Rough figures, taken from calculations and perturbed at random.

Applied to Sn_Ge or Sn_Si at the Si$_{0.5}$Ge$_{0.5}$/Si(001) interface (0.84×10¹⁴ cm⁻²) (remark: the alloy is an ordered stand-in), approximate DFT (r2SCAN) gives the segregation energy relative to bulk silicon as -0.06 eV.
Approximate hybrid DFT (HSE06) puts the segregation energy E$_{seg}$ from the Al$_{0.25}$Ga$_{0.75}$N interior for substitutional As on the N site at the Al$_{0.25}$Ga$_{0.75}$N/GaN(0001) interface (2.85×10¹⁴ cm⁻²) at about -0.32 eV.
Estimated segregation energy E$_{seg}$ from the Si$_{0.75}$Ge$_{0.25}$ interior for Tl_Ge or Tl_Si at the Si$_{0.75}$Ge$_{0.25}$/Si(110) interface (0.6×10¹⁴ cm⁻²) (remark: the alloy is an ordered stand-in) (approximate DFT (r2SCAN)): 0.00 eV.
When substitutional S on the As site at the Al$_{0.5}$Ga$_{0.5}$As/GaAs(001) interface (0.78×10¹⁴ cm⁻²) is treated with approximate DFT (r2SCAN), the segregation energy E$_{seg}$ from the GaAs interior is -0.1 eV.
Estimated segregation energy relative to bulk silicon for indium occupying the silicon site at the interface of GaP grown on (001)-oriented silicon (1.69×10¹⁴ cm⁻²) (approximate DFT (r2SCAN)): about -0.83 eV.
With approximate DFT (r2SCAN), the segregation energy E$_{seg}$ from the In$_{0.5}$Al$_{0.5}$As interior for the N-on-As or N-on-P substitutional defect at the interface of In$_{0.5}$Al$_{0.5}$As on (001) InP (1.43×10¹⁴ cm⁻²) is 0.20 eV.
Evaluating the segregation energy E$_{seg}$ from the InP interior for In$_{0.5}$Al$_{0.5}$As on InP(001) with Cu incorporated interstitially at the interface (1.43×10¹⁴ cm⁻²) with approximate DFT (r2SCAN) gives 0.0 eV.
Applied to As in place of Ge or Si at the interface of Si0.75Ge0.25 on Si(110) (0.6×10¹⁴ per cm²) (remark: the alloy is an ordered stand-in), approximate DFT (r2SCAN) gives the segregation energy E$_{seg}$ from the Si$_{0.75}$Ge$_{0.25}$ interior as 0.0 eV.
Approximate DFT (r2SCAN) puts the segregation energy relative to bulk silicon for Cu_i at the Ge/Si(111) heterointerface (1.95×10¹⁴ cm⁻²) (remark: another sort of site lies lower) at about 0.0 eV.
The approximate DFT (r2SCAN) result for the segregation energy E$_{seg}$ from the GaAs interior of substitutional S on the As site at the In$_{0.25}$Ga$_{0.75}$As/GaAs(001) interface (1.56×10¹⁴ cm⁻²) is -0.10 eV.
Next is Mn in place of Ga or In at the interface of In0.5Ga0.5As on InP(001) (1.43×10¹⁴ per cm²), where approximate hybrid DFT (HSE06) puts the segregation energy E$_{seg}$ from the In$_{0.5}$Ga$_{0.5}$As interior at 0.05 eV.
For the Cd-on-Ga or Cd-on-In substitutional defect at the interface of In$_{0.25}$Ga$_{0.75}$N on (0001) GaN (2.85×10¹⁴ cm⁻²) (remark: a nearly equal site gives another shift), the approximate DFT (r2SCAN) segregation energy E$_{seg}$ from the GaN interior is about -0.21 eV.
If you need the segregation energy E$_{seg}$ from the Al$_{0.5}$Ga$_{0.5}$As interior for the B-on-Al or B-on-Ga substitutional defect at the interface of Al$_{0.5}$Ga$_{0.5}$As on (001) GaAs (1.56×10¹⁴ cm⁻²), approximate hybrid DFT (HSE06) gives about 0.00 eV.
The approximate hybrid DFT (HSE06) number for the segregation energy relative to bulk silicon of an interstitial Na atom at the Si$_{0.5}$Ge$_{0.5}$-on-Si(111) interface (1.95×10¹⁴ cm⁻²) (remark: the alloy is an ordered stand-in) is about -0.3 eV.
